ML estimates for real and hypothetical materials

Hf3ZrTe4As4 (P2_13, #198), temperature: 300 by ML-r2SCAN+rVV10 => mean lattice thermal conductivity with one isotope of each element at 300 K by the Boltzmann equation in r2SCAN 4 W/(m K)